Properties predicted by machine learning for possibly hypothetical materials:

## PtTeSeS2 [P2_1, no. 4], T = 300 K
ML-r2SCAN+rVV10 results
lattice heat conductivity: 3.8 W m-1 K-1

## Ti4Bi2SbTe [P-6m2]
ML-r2SCAN results
percentage of solar radiation absorbed by an opaque slab: 49.9 %